| Formula | Symmetry | Case | Theory | Tensile surface stress averaged over directions [N/m] |
|---|---|---|---|---|
| FeNbO3(100) | P2_1/c, No. 14 | - | ML-r2SCAN meta-GGA | -0.58 |
| Y4TeS3(0001) | P6_3/mmc, No. 194 | - | ML-r2SCAN meta-GGA | 1.18 |
| PrCo2P2(100) | P4/nmm, No. 129 | - | ML-r2SCAN meta-GGA | 1.54 |
| TaNiGe(101) | Pnma, No. 62 | - | ML-r2SCAN meta-GGA | 1.90 |
| lithium indium sulfide(11-20) | R-3m, No. 166 | - | ML-r2SCAN meta-GGA | 0.64 |
| HfO(SeO4) | P21 | (100) surface | ML-r2SCAN+U | 0.98 |
| Mg4Pt5Ga(112) | P4/mmm, No. 123 | - | ML-r2SCAN meta-GGA | 2.38 |
| Rb3Ir2H9 | P63/mmc | (10-12) surface | ML-r2SCAN meta-GGA | 0.12 |
| TiGaCrO6(110) | P4_2nm, No. 102 | - | ML-r2SCAN meta-GGA | 1.37 |
| TaFe2Mn(011) | P2_1/c, No. 14 | - | ML-r2SCAN meta-GGA | 1.71 |
| Na2MnGa6SiGe6 | C2 | (201) surface | ML-r2SCAN meta-GGA | 0.45 |
| Nb4NiB(201) | P4/mcc, No. 124 | - | ML-r2SCAN meta-GGA | 2.48 |
| lithium sulphate(031) | Fddd, No. 70 | - | ML-r2SCAN+rVV10 | 0.19 |
| hafnium mononitride(110) | Fm-3m, No. 225 | - | ML-r2SCAN meta-GGA | 2.51 |
| Y4GaS2(100) | Cmcm, No. 63 | - | ML-r2SCAN meta-GGA | 0.70 |
| ZrW2C3 | Immm | (001) surface | ML-r2SCAN meta-GGA | 3.01 |